Q: What does ML-r2SCAN+rVV10 give for a Ba<sub>3</sub>SnO (111)/cubic C (111) junction, lattice match 2 (remark: this method failed a lab check)?
A: The ideal work of separation (W<sub>sep</sub>) is 3.46 J m-2.

Task: estimate the ML-HSE result for amorphous Sb<sub>9</sub>As<sub>22</sub>S<sub>69</sub> (remark: a learned potential made the glass).
Answer: predicted band gap E<sub>g</sub> excluding band-tail states 2.48 eV